Estimates for ideal, clean interfaces

Pnma NiGe(101) on I-42d CaGeN2(110) / ML-estimated r2SCAN+rVV10 (remark: this method failed a lab check: work of separation) / work of separation per unit area: 2.1 J/m²
P63/mmc K3As(0001) on Fm-3m MgO(100) / ML-estimated r2SCAN+rVV10 / work of separation per unit area: 0.3 J/m²
cubic AuZn(100)/TiO₂(101) (I4₁/amd) / ML-estimated r2SCAN+rVV10 (remark: this method failed a lab check: work of separation) / work of separation per unit area: 1 J/m²
Fm-3m Co2MnGa(100) on Pm-3m RbAu(100) / ML-estimated r2SCAN+rVV10 (remark: this method failed a lab check: work of separation) / work of separation per unit area: 1.7 J/m²
cubic RuAl(100)/body-centered cubic Na(100) / ML-estimated r2SCAN+rVV10 / work of separation per unit area: 1.8 J/m²
monoclinic Pt₅Se₄(001)/orthorhombic Ti₃B₄(001) / ML-estimated r2SCAN+rVV10 / work of separation per unit area: 2.9 J/m²
monoclinic Pd₇Se₂(001)/hexagonal Zn(0001) / ML-estimated r2SCAN+rVV10 / work of separation per unit area: 2.4 J/m²
rhombohedral RbHoS₂(11-20)/tetragonal TmOI(001) / ML-estimated r2SCAN+rVV10 / work of separation per unit area: 0.2 J/m²
hexagonal La(0001)/trigonal MgBr₂(0001) / ML-estimated r2SCAN+rVV10 (remark: this method failed a lab check: work of separation) / work of separation per unit area: 0.4 J/m²
tetragonal Ta₂Si(211)/hexagonal YCu₅(10-10) / ML-estimated r2SCAN+rVV10 / work of separation per unit area: 3.3 J/m²
InSe(0001) (P6₃/mmc)/orthorhombic Ag₂BaSnSe₄(010) / ML-estimated r2SCAN+rVV10 / work of separation per unit area: 0.2 J/m²
body-centered cubic Nb(100)/cubic HfB₁₂(100) / ML-estimated r2SCAN+rVV10 / work of separation per unit area: 5.3 J/m²
Ir(111)/VSi₂(11−21) (C40 type) / ML-estimated r2SCAN+rVV10 (remark: this method has passed no lab check, and failed one on pairs that react) / interface separation energy: 4.9 J/m²
Pm-3m TiRu(100) on P-3m1 CaMg2Bi2(0001) / ML-estimated r2SCAN+rVV10 (remark: this method failed a lab check: work of separation) / work of separation per unit area: 2.4 J/m²
Im-3m Ta(111) on Pm-3n Mo3Ge(111) / ML-estimated r2SCAN+rVV10 / work of separation per unit area: 5.2 J/m²
Cu₃Au(111)/MgF₂(100) (rutile type) / ML-estimated r2SCAN+rVV10 (remark: this method failed a lab check: a work of adhesion's change between two substrates) / interface separation energy: 0.4 J/m²